ML-r2SCAN+rVV10 shifted to the HSE06 gap gives C7H20ClO2PSi2 [No. 2] an E_onset (direct absorption, α = 1/μm) of 6.88 eV.
ML-r2SCAN+rVV10 shifted to the HSE06 gap gives C16H14Br2Se2 [No. 1] an E_onset (direct absorption, α = 1/μm) of 3.31 eV.
ML-r2SCAN+U shifted to the HSE06 gap predicts that TaNiBa4O8 [No. 65] has an E_onset (direct absorption, α = 1/μm) of 2.37 eV.
ML-r2SCAN shifted to the HSE06 gap predicts that Ba2Zn2CrF12 [Pm] has an E_onset (direct absorption, α = 1/μm) of 2.74 eV.
ML-r2SCAN+rVV10 shifted to the HSE06 gap predicts that KLiPbS2 [C2/m] has an E_onset (direct absorption, α = 1/μm) of 2.74 eV.
ML-r2SCAN shifted to the HSE06 gap + spin-orbit coupling predicts that Sn2GeF8 [No. 12] has an E_onset (direct absorption, α = 1/μm) of 4.93 eV.
ML-r2SCAN+U+rVV10 shifted to the HSE06 gap gives YMnInCl6 [P-31c] an E_onset (direct absorption, α = 1/μm) of 4.39 eV.
ML-r2SCAN shifted to the HSE06 gap gives SrPbSiO4 [P212121] an E_onset (direct absorption, α = 1/μm) of 4.99 eV.
ML-r2SCAN shifted to the HSE06 gap predicts that AsPSe5 [No. 146] has an E_onset (direct absorption, α = 1/μm) of 1.67 eV.
ML-r2SCAN shifted to the HSE06 gap predicts that PtMgTeO6 [No. 149] has an E_onset (direct absorption, α = 1/μm) of 4.15 eV.
ML-r2SCAN shifted to the HSE06 gap predicts that Ga2LiRbH8 [No. 148] has an E_onset (direct absorption, α = 1/μm) of 6.39 eV.
ML-r2SCAN shifted to the HSE06 gap predicts that Bi3V8Mn3Ca2Se24 [No. 146] has an E_onset (direct absorption, α = 1/μm) of 0.98 eV.